Estimated by a model fitted to DFT

With surrogate r2SCAN+rVV10, we obtain for the AgScO2 (01-12) [R-3m]/Sr2NI (10-11) [R-3m] interface an ideal work of separation of 0.61 J/m². With surrogate r2SCAN+rVV10, we obtain for the Ag3Sn (100) [Pmmn]/4H SiC (10-10) interface (remark: this method failed a lab check: work of separation) an ideal work of separation of 2.24 J/m². Calculations on Pm-3m YbIn(100) on Pnma SrNbO3(010) with surrogate r2SCAN+rVV10 yield an ideal work of separation of 1.98 J/m². Calculations on Fm-3m Pd(100) on P63/mmc Ti(0001) with surrogate r2SCAN+rVV10 yield an ideal work of separation of 5.75 J/m². With surrogate r2SCAN+rVV10, we obtain for Al3Sc(111) on N-ended Ta2N(−12−11) (ε-Fe2N structure) (remark: this method has passed no lab check, and failed one on pairs that react) an ideal work of separation of 2.96 J/m². With surrogate r2SCAN+rVV10, we obtain for the Li2S (110) [Fm-3m]/CaSe (100) [Fm-3m] interface an ideal work of separation of 0.37 J/m². With surrogate r2SCAN+rVV10, we obtain for the LaMg3 (100) [Fm-3m]/LuRh2 (110) [Fd-3m] interface an ideal work of separation of 3.32 J/m². With surrogate r2SCAN+rVV10, we obtain for the Hf2Si (001) [I4/mcm]/NbP (001) [I41md] interface an ideal work of separation of 4.85 J/m².